# ML estimates for materials that may not exist

Calculations on amorphous Nb63Ga25Pb12 oxide with ML-r2SCAN meta-GGA (remark: a learned potential made the glass) yield a static dielectric constant of 19. Calculations on amorphous In62Ga23Ni15 oxide with ML-r2SCAN meta-GGA (remark: a learned potential made the glass) yield a static dielectric constant of 15. With ML-r2SCAN meta-GGA, we obtain for amorphous Si63Co20Al9Y8 oxide (remark: a learned potential made the glass) a static dielectric constant of 6.0. With ML-r2SCAN meta-GGA, we obtain for La–Si–O–N glass (35.8 at.% La, 7.9 at.% Si, 29.8 at.% O and 26.5 at.% N) (remark: a learned potential made the glass) a static dielectric constant of 27. With ML-r2SCAN meta-GGA, we obtain for melt-quenched amorphous Ge0.52Se0.2S0.16Te0.12 (remark: a learned potential made the glass) a static dielectric constant of 22. With ML-r2SCAN meta-GGA, we obtain for melt-quenched amorphous Te0.53Mo0.47 (remark: a learned potential made the glass) a static dielectric constant of 19. With ML-r2SCAN meta-GGA, we obtain for melt-quenched amorphous tungsten barium oxynitride (W0.58Ba0.42O0.864N0.864) (remark: a learned potential made the glass) a static dielectric constant of 14. Calculations on melt-quenched amorphous Ba0.7Ti0.18La0.12O1.24 with ML-r2SCAN meta-GGA (remark: a learned potential made the glass) yield a static dielectric constant of 18. With ML-r2SCAN meta-GGA, we obtain for melt-quenched amorphous Se0.52P0.48 (remark: a learned potential made the glass) a static dielectric constant of 10. Calculations on melt-quenched amorphous Ge0.68Sb0.17Se0.15 with ML-r2SCAN meta-GGA (remark: a learned potential made the glass) yield a static dielectric constant of 26. Calculations on melt-quenched amorphous Si0.46Se0.33Te0.21 with ML-r2SCAN meta-GGA (remark: a learned potential made the glass) yield a static dielectric constant of 9. Calculations on melt-quenched amorphous SiNH (atomic ratio Si:N:H = 53:26:21, 2.407 g/cm3) with ML-r2SCAN meta-GGA (remark: a learned potential made the glass) yield a static dielectric constant of 11. With ML-r2SCAN meta-GGA, we obtain for melt-quenched amorphous P0.47Si0.3La0.18Hf0.05O2.15 (remark: a learned potential made the glass) a static dielectric constant of 7.1. Calculations on amorphous Pt74B26 oxide with ML-r2SCAN meta-GGA (remark: a learned potential made the glass) yield a static dielectric constant of 11. With ML-r2SCAN meta-GGA, we obtain for melt-quenched amorphous aluminum lanthanum oxynitride (Al0.69La0.31O0.947N0.368) (remark: a learned potential made the glass) a static dielectric constant of 15. With ML-r2SCAN meta-GGA, we obtain for melt-quenched amorphous Ge0.6Si0.23Ti0.17Ox (remark: a learned potential made the glass) a static dielectric constant of 6.1. Calculations on melt-quenched amorphous S0.5Te0.32Ti0.18 with ML-r2SCAN meta-GGA (remark: a learned potential made the glass) yield a static dielectric constant of 23. With ML-r2SCAN meta-GGA, we obtain for melt-quenched amorphous hafnium barium aluminum oxynitride (Hf0.68Ba0.22Al0.1O1.346N0.256) (remark: a learned potential made the glass) a static dielectric constant of 17. With ML-r2SCAN meta-GGA, we obtain for melt-quenched amorphous Si0.7Sr0.18Al0.07B0.05O1.76 (remark: a learned potential made the glass) a static dielectric constant of 5.9. With ML-r2SCAN meta-GGA, we obtain for melt-quenched amorphous Ta0.69P0.21Zn0.1O2.35 (remark: a learned potential made the glass) a static dielectric constant of 14. Calculations on melt-quenched amorphous Hf0.64Ti0.22Ta0.1Si0.04O2.05 with ML-r2SCAN meta-GGA (remark: a learned potential made the glass) yield a static dielectric constant of 20. Calculations on melt-quenched amorphous Al0.68Ga0.18Sn0.14O1.57 with ML-r2SCAN meta-GGA (remark: a learned potential made the glass) yield a static dielectric constant of 10. Calculations on amorphous Si51Al34Co15 oxide with ML-r2SCAN meta-GGA (remark: a learned potential made the glass) yield a static dielectric constant of 5.7. Calculations on melt-quenched amorphous Si0.63Al0.25Zn0.12O1.75 with ML-r2SCAN meta-GGA (remark: a learned potential made the glass) yield a static dielectric constant of 5.3.